Properties predicted by machine learning for real and hypothetical materials (not first-principles results).

Within ML-r²SCAN, the (100) face of RbNb3O8 [Cmcm, orthorhombic] (from the bulk band edges) is found to have an E_vac − E_VBM of 6.34 eV.